Estimates, from a fitted model

ML-estimated band-gap energy [eV]
LaSe0.06S0.94F is 2.75
Nd0.6Lu0.4CoO3 (Pnma) is 1.20
KLaGeO4 is 5.46
auric iodide is 1.00
CeCu3Te3 is 0.54
Mg(BiTe2)2 is 0.31
HfS1.37Te0.63 is 0.92
Sn0.75Ge0.25Se is 0.91
Na2MgBr0.16Cl3.84 is 7.25
Ho2CuSi4O12 is 3.81
RuS0.38Se1.52 is 1.00
Cr2CuSe3.8Ga0.2 is 0.86
Tl2SnAg2S4 is 1.89
Cs0.92Rb0.08EuAsS3 is 1.72
Rb2SnCl1.4F4.6 is 5.62
La0.1Sm0.9ScS3 (Pnma) is 1.94
ZrAl6Ag2Se11S is 2.20
CsGe0.16Pb0.84Br3 (R3m) is 2.28
In1.52Cu0.48Se2.6 is 1.07
La2Nb9Fe3O30 is 2.23
RbGaTe2 is 1.70
Cs2Pb0.75Pd0.25Cl6 is 2.04
rubidium tetrachloroplatinate(II) is 2.16
Ni0.4Ba0.6O (R-3m) is 1.67